Estimated by a model fitted to DFT

In2O3 (Ia-3), carbon migration by the interstitial mechanism, bixbyite, charge 0; ML-estimated HSE06; migration barrier: 2.25 eV
ZnSe (F-43m), In migration by the interstitial mechanism, zinc-blende, charge +1; ML-predicted r2SCAN; rate-limiting migration barrier: 1 eV
WSe2 (P63/mmc), Au interstitial with charge -1, bulk 2H; ML-estimated r2SCAN; kinetic barrier to long-range diffusion: 1.27 eV
Ru (P63/mmc), S migration by the vacancy mechanism, hcp, on Ru's site, paired with a vacancy of Ru; ML-predicted r2SCAN; diffusion barrier: 1.79 eV
SiC, -2 state of Zr_Si bound to a nearest-neighbour Si vacancy, 3C; surrogate HSE06; migration barrier: 4.12 eV
monoclinic ZrO2, Be_Zr + V_Zr complex in the -6 charge state; ML-predicted r2SCAN; migration barrier: 1.85 eV
GeO2, mobile interstitial Mn in charge state +2, rutile; ML-predicted r2SCAN; kinetic barrier to long-range diffusion: 0.51 eV
Al2O3, interstitially diffusing Sb with charge +1, corundum; ML-predicted r2SCAN; activation energy for migration: 2.12 eV
Cu2O (Pn-3m), interstitial Ti [+4], cuprite; ML-estimated r2SCAN; migration energy: 0.83 eV
AlAs (aluminium arsenide), vanadium hopping between interstitial positions, neutral charge state; surrogate HSE06; migration barrier: 1.5 eV
ZnTe (F-43m), Y migration by the vacancy mechanism, zinc-blende, on Zn's site, paired with a vacancy of Zn, charge -1; ML-predicted HSE06; migration enthalpy: 1.52 eV
ZrN, Sn on N moving with a neighbouring V_N, rock-salt; ML-predicted r2SCAN; activation energy for migration: 4.17 eV
Ga2O3 (C2/m), O-site Si with an adjacent O vacancy in charge state +2, β-phase; surrogate r2SCAN; diffusion barrier: 2.63 eV
InGaAs2 (P-4m2), iron migration by the interstitial mechanism, ordered zinc-blende, charge 0; ML-estimated r2SCAN; migration energy: 0.38 eV
InGaZnO4 (P2/m), interstitially diffusing Ba in the +2 charge state, ordered crystalline; ML-estimated HSE06; migration energy: 1.31 eV
rutile SnO2, interstitial S atoms in charge state 0; ML-r2SCAN; migration barrier: 0.83 eV